Surrogate-model predictions

ML-predicted r²SCAN predicts that the Cd–vacancy pair moving on the C sublattice in SiC (space group P63mc) (4H, 2+ charge state) has a migration barrier of 4.71 eV.